Estimates from a network trained on simulations for real and hypothetical materials (not simulated directly)

crystal & functional & unrelaxed work of adhesion [J m⁻²] \\
\hline
PtTe2 monolayer on a Pd (111) electrode & ML-r2SCAN+rVV10 & 1.93 \\
PtTe2 monolayer on a Cd (10-10) electrode & ML-r2SCAN+rVV10 & 0.52 \\
MoSSe monolayer (S side down) on a ZrC (100) electrode & ML-r2SCAN+rVV10 & 0.64 \\
ZrS2 monolayer on a Zr (0001) electrode & ML-r2SCAN+rVV10 & 3.31 \\